Estimates from a network trained on simulations for real and hypothetical materials (not calculations):

| Compound | Symmetry | Case | Theory | Swap energy ΔE_swap for two nearby atoms [eV] |
|---|---|---|---|---|
| Fe3Cr | Pm-3n, no. 223 | Fe and Cr on each other's sites, charge: 0 | ML-DFT-r2SCAN | -0.06 |
| Ta2Te | P4/nmm | Te and Ta on each other's sites, charge: 0 | ML-r2SCAN+rVV10 | 2.97 |